{"compound": "NaNb(PO₄)₂", "space_group": "C2/m, No. 12", "method": "ML-DFT-r2SCAN", "remark": "without LO-TO splitting", "highest Γ-point phonon frequency [1/cm]": 1264}
{"compound": "Sr₆Bi₂Se₃", "space_group": "C2/m, No. 12", "method": "ML-DFT-r2SCAN", "remark": "without LO-TO splitting", "highest Γ-point phonon frequency [1/cm]": 178}
{"compound": "La₃TlO₆", "space_group": "Cmc2₁, No. 36", "method": "ML-r2SCANh", "remark": "without LO-TO splitting", "highest Γ-point phonon frequency [1/cm]": 558}
{"compound": "BaSrIrS₄", "space_group": "P2₁/m, No. 11", "method": "ML-r2SCAN+rVV10", "remark": "without LO-TO splitting", "highest Γ-point phonon frequency [1/cm]": 415}